# Output of a DFT surrogate for materials that may not exist (not simulated directly)

## triclinic Y2Sc9NiSnPRh5 (P1, No. 1)
ML-DFT-r2SCAN results
reflectivity at 650 nm: 47 %

## monoclinic UCa2Se4 (Cm, No. 8)
ML-r²SCAN shifted to the HSE06 gap results
long-wavelength refractive index: 2.4